Surrogate-model predictions:

Crystal; Symmetry; Case; Method; Ionization energy [eV]
Sr4AlAsO8; P21/c; (100) surface, from the bulk band edges; ML-HSE06; 4.91
Ga2TeS2; I41md; (110) surface, from the bulk band edges; ML-r2SCAN+rVV10; 5.75
MgTiSiO5; C2/c; (001) surface, from the bulk band edges; ML-r2SCAN; 7.90
Ba6Ga3Bi3Se5S10(01-12) surface; P-3m1, trigonal; from the bulk band edges; ML-HSE06; 4.99
KLi2NbS4(001) surface; I-42m, tetragonal; from the bulk band edges; ML-r2SCAN+rVV10; 5.98
ZnFe7Si4O16(010) surface; Pmn2_1, orthorhombic; from the bulk band edges; ML-r2SCAN+U; 5.18
In2Ge2Te5(112) surface; P1, triclinic; from the bulk band edges; ML-HSE06; 5.28
Cr2O4F(111) surface; C2/c, monoclinic; from the bulk band edges; ML-HSE06; 8.70
Ba3MoO6(10-1) surface; P2_1/c, monoclinic; from the bulk band edges; ML-HSE06; 5.95
Ba5Ta2O10(110) surface; Cmc2_1, orthorhombic; from the bulk band edges; ML-HSE06; 4.59
ScVO4 (scandium vanadate); C2/m, monoclinic; (110) slab, from the bulk band edges; ML-HSE06; 8.09
NaYW2O8; P2/c; (110) surface, from the bulk band edges; ML-HSE06; 8.86